Please note that all values here are machine-learned estimates of the indicated method's results, not actual calculations or measurements. Some random noise has been added.

The surrogate HSE06 functional places the defect binding energy (pair and separate parts all uncharged, positive means bound) for Re at a site normally held by Al and one Cu atom in place of a host Al atom in adjacent positions in the Al2O3 (C2/m) lattice at 1.8 eV.
Surrogate HSE06 | substitutional Y and Sr at a site normally held by Si in adjacent positions in the silicon lattice | pairing energy (isolated neutral defects minus neutral pair, positive if bound) | about 2.2 eV
Checked the surrogate HSE06 pair binding strength (energy by which the neutral pair lies below its separate neutral constituents) for the Y vacancy in the first coordination shell of Si at a site normally held by O in Y2O3 (Ia-3) and got 6.68 eV.
In this work, the work of separation after relaxation for Ga(010) on FeB-type TiSi(001) with C at an areal density of 11.0 nm^-2 between them (remark: this method has passed no lab check, and failed one on pairs that react) at the surrogate r2SCAN+rVV10 level is about 1.7 J/m².
Surrogate r2SCAN work of separation after relaxation for the Ru(0001)/SnO2(110) (rutile structure) junction incorporating B at 10.9 atoms per nm² (remark: not checked against measurements): about 2.00 J/m².
The relaxed film-substrate work of separation for an interface holding Cr at 1/2 monolayer coverage between Pb(001) and Ta-ended TaB2(0001) (aluminium diboride structure) (remark: not checked against measurements), according to surrogate r2SCAN, is about 2.3 J/m2.
Surrogate HSE06 | a single Mo interstitial directly beside interstitial vanadium in zinc-blende ZnS | pair dissociation energy (energy needed to split the neutral pair into isolated neutral defects) | about 3.1 eV
